{"formula": "trigonal YAl5Cr2RuAu2", "sg": "P-3m1, trigonal", "xc": "ML-DFT-r2SCAN", "remark": "probably metallic, and in good metals electrons carry most of the heat", "lower limit of lattice thermal conductivity [W/(m·K)]": 0.9}
{"formula": "trigonal CuFeV(SeO4)2F2", "sg": "P3, trigonal", "xc": "ML-r2SCAN+U", "lower limit of lattice thermal conductivity [W/(m·K)]": 1.0}
{"formula": "orthorhombic YZr2Al5", "sg": "Immm, orthorhombic", "xc": "ML-DFT-r2SCAN", "remark": "probably metallic, and in good metals electrons carry most of the heat", "lower limit of lattice thermal conductivity [W/(m·K)]": 1.1}
{"formula": "orthorhombic MoPt2Ge3", "sg": "Pmc21, orthorhombic", "xc": "ML-DFT-r2SCAN", "remark": "probably metallic, and in good metals electrons carry most of the heat", "lower limit of lattice thermal conductivity [W/(m·K)]": 0.9}